Formula	Symmetry	Method	Estimated band gap [eV]
Pu3Cr3Si3Ni2Bi3O25	Cm	ML-HSE06 hybrid DFT	2.0
Cs6CrO4	P63mc	ML-HSE06 hybrid DFT	0.3
FrCsK3Rb3F8	Cc	ML-HSE06 hybrid DFT	7.1
CIPSe (CuInP2Se6)	P212121	ML-HSE06 hybrid DFT	1.9
Ca10Ni5Ge2O19	P21/c	ML-HSE06 hybrid DFT	4.1
Ba21Sr3W8O48	P21/c	ML-DD-RSH-CAM with spin-orbit coupling	5.4
Tl2MgO4	Cmcm	ML-HSE06 hybrid DFT	1.1
K2NaNbO4	I-4	ML-HSE06 hybrid DFT	5.6
Ti19N3O7	C2/c	ML-HSE06 hybrid DFT	0.0
Sr2ScF7	P21/c	ML-HSE06 hybrid DFT	9.1
O	R-3	ML-HSE06 hybrid DFT	4.6
C5H5Br3GaN	P-31c	ML-HSE06 hybrid DFT	4.4